Within ML-r2SCAN+rVV10, a neutral germanium vacancy in GeTe4Ti in Cmc2_1 (Ge-rich chemical potentials) is found to have a formation enthalpy of 1.29 eV.

A neutral nitrogen vacancy in Hf4N2Rh in Cmcm (N-rich chemical potentials) was studied in ML-DFT (r2SCAN), where its formation enthalpy equals 4.20 eV.